## Fe7NbPtSc in No. 229
ML-r2SCAN results
degree of transport spin polarisation: 38 %

## Ga2H3O10Sc3 in No. 5
ML-r²SCAN with spin–orbit coupling results
conduction band spin-splitting energy: 0.0 meV